Machine-learning estimates, not calculations

tetragonal titanium diantimonide (110)/trigonal platinum diselenide (0001) interface by ML-r²SCAN+rVV10 -> work of interfacial separation 0.7 J m⁻²
Pnma Ru4Si3(001) on R-3c LaAlO3(01-12) by ML-r²SCAN+rVV10 (remark: this method failed a lab check: work of separation) -> work of interfacial separation 1.57 J m⁻²